Estimated by a model fitted to DFT

Calculations on the Pd$_{2}$Si(10-10) (P-62m)/BeS(110) (F-43m) interface with ML-predicted r²SCAN+rVV10 (remark: this method failed a lab check: work of separation) yield a work of separation W$_{sep}$ of 0.76 J/m². Calculations on the CuAl$_{2}$(101) (I4/mcm)/OsP$_{2}$(001) (Pnnm) interface with ML-predicted r²SCAN+rVV10 (remark: this method failed a lab check: work of separation) yield a work of separation W$_{sep}$ of 2.66 J/m². With ML-predicted r²SCAN+rVV10, we obtain for the MoO$_{2}$(100) (P4$_{2}$/mnm)/Li$_{2}$Se(111) (Fm-3m) interface (remark: this method failed a lab check: work of separation) a work of separation W$_{sep}$ of 0.51 J/m². Calculations on the Re(0001) (P6$_{3}$/mmc)/ZrTe$_{5}$(010) (Cmcm) interface with ML-predicted r²SCAN+rVV10 yield a work of separation W$_{sep}$ of 1.13 J/m². Calculations on P4/nmm PrSF(001) on I4/mmm Ca2ZnN2(001) with ML-predicted r²SCAN+rVV10 yield a work of separation W$_{sep}$ of 0.68 J/m². With ML-predicted r²SCAN+rVV10, we obtain for the AlP(110) (F-43m)/LiO(11-20) (P6$_{3}$/mmc) interface a work of separation W$_{sep}$ of 1.57 J/m². Calculations on the NbRh$_{3}$(110) (Pm-3m)/BAs(110) (F-43m) interface with ML-predicted r²SCAN+rVV10 (remark: this method failed a lab check: work of separation) yield a work of separation W$_{sep}$ of 3.43 J/m². With ML-predicted r²SCAN+rVV10, we obtain for the Y$_{2}$BiO$_{2}$(001) (I4/mmm)/HfO$_{2}$(001) (P4$_{2}$/nmc) interface (remark: this method failed a lab check: work of separation) a work of separation W$_{sep}$ of 1.79 J/m². With ML-predicted r²SCAN+rVV10, we obtain for the Co$_{2}$FeAl(110) (Fm-3m)/LaB$_{6}$(111) (Pm-3m) interface a work of separation W$_{sep}$ of 2.58 J/m². Calculations on the Fe$_{3}$Si(100) (Fm-3m)/NaCl(100) (Fm-3m) interface with ML-predicted r²SCAN+rVV10 (remark: this method failed a lab check: work of separation) yield a work of separation W$_{sep}$ of 0.45 J/m². Calculations on Ga(010) on KCl(110) (rock salt structure) with ML-predicted r²SCAN+rVV10 (remark: this method failed a lab check: a work of adhesion's change between two substrates) yield a work of separation W$_{sep}$ of 0.37 J/m². Calculations on Fd-3m Bi2Ir2O7(100) on Fm-3m NbN(100) with ML-predicted r²SCAN+rVV10 yield a work of separation W$_{sep}$ of 2.59 J/m².